Rough figures, taken from calculations and perturbed at random

Formula, Space group, Case, Method, Remark, Result
"Hf0.5Zr0.5O2 in hafnia's polar orthorhombic form, with Hf and Zr in alternate (001) planes", -, 1NN complex of substitutional Ta on the Hf site with the F-on-O substitution, approximate HSE06, -, binding energy (positive if they attract) (F_O(+1) + Ta_Hf(+1) → F_O–Ta_Hf(+2)) -0.14 eV
m-HfO2, -, Sr on Hf's site next to Sr on Hf's site, approximate HSE06, the host may rearrange around Sr_Hf–Sr_Hf(+1); a lower state of Sr_Hf–Sr_Hf(+1) may be missing; the host may rearrange around Sr_Hf(+1); the host may rearrange around Sr_Hf(0), stabilization energy of the pair in Sr_Hf(0) + Sr_Hf(+1) → Sr_Hf–Sr_Hf(+1) 1.52 eV
wurtzite GaN, P63mc, single Mn atom replacing Ga next to substitutional F on the N site, approximate HSE06, -, complex binding energy with E_F at the conduction band's bottom 0.97 eV
C-type Y2O3, -, Si on Y's site next to Zr on Y's site, approximate HSE06, -, charge-conserving binding energy for Si_Y(+1) + Zr_Y(+1) → Si_Y–Zr_Y(+2) 0.11 eV
"crystalline InGaZnO4, with Ga and Zn ordered in rows", -, vacant O site beside an O vacancy, approximate HSE06, v_O–v_O(+4) may not be converged, reaction energy gain for v_O(+2) + v_O(+2) → v_O–v_O(+4) -0.57 eV
silicon, -, In on the Si sublattice as a nearest neighbour of Al substituting for Si, approximate HSE06, -, complex binding energy for total charge 0 1.09 eV